Machine-learning estimates, not calculations

compound & symmetry & system & functional & migration barrier [eV] \\
\hline
SiC & F-43m & N migration by the interstitial mechanism, 3C, charge +3 & ML-HSE06 & 2.49 \\